ML-r²SCAN gives CaGa2Ir2B (P4/mmm) a C11 of 350 GPa.
ML-r²SCAN gives Er2MgGe2 (P4/mbm) a C11 of 148 GPa.
ML-r²SCAN predicts that Ba2IrAuSi6 (Fm-3m) has a C11 of 160 GPa.
ML-r²SCAN predicts that TiIn2Sb3Pt12 (Pmmn) has a C11 of 254 GPa.